ML-HSE06 gives O_i in Bi6SO12 [R-3] (remark: further charges may be stable) an E(+/0) - E_VBM of 0.69 eV.

ML-HSE06 gives Al on Cd's site in CdZnS2 [Pna21] (remark: further charges may be stable) an E(+/0) - E_VBM of 2.70 eV.

ML-DD-RSH-CAM gives a vanadium atom occupying a W lattice site in Ba3W2O9 [R-3c] (remark: further charges may be stable) an E(+/0) - E_VBM of 2.10 eV.

ML-DD-RSH-CAM predicts that Bi_i in Bi2NiSnO6 [P2_1/c] (remark: further charges may be stable) has an E(+/0) - E_VBM of 2.99 eV.

ML-r2SCAN+rVV10 with HSE06 band edges gives Te_Be in Be16Te12SeS3 [P-1] (remark: further charges may be stable) an E(+/0) - E_VBM of 0.63 eV.

ML-DD-RSH-CAM gives N_O in Bi2ZnZrO6 [R3] (remark: further charges may be stable) an E(+/0) - E_VBM of 1.47 eV.

ML-DD-RSH-CAM predicts that a vanadium atom occupying a Li lattice site in Li2PdO2 [Immm] (remark: further charges may be stable) has an E(+/0) - E_VBM of 3.22 eV.

ML-HSE06 gives v_Mn in HoMn2O5 [Pbam] (remark: further charges may be stable; 4f levels left out) an E(+/0) - E_VBM of 0.88 eV.